Values estimated by a neural network for real and hypothetical materials.

Calculations on Cd1 Cl6 Ge1 Rb2 (No. 225) with ML-r2SCAN+rVV10 yield a hole effective mass of 0.58 m_e.

Calculations on Cr on In's site in In3AlO6 (R-3) with ML-HSE (remark: further charges may be stable) yield a (+/0) CTL above the VBM of 1.26 eV.

Calculations on a WSi2/InAlP2(110) Schottky junction with ML-r²SCAN yield an energy per unit interface area of 1.92 J/m^2.

With ML-r2SCAN+rVV10, we obtain for a tetragonal BaO2(001)/cubic CsBr(110) junction (remark: this method failed a lab check) a work of interfacial separation of 0.33 J/m^2.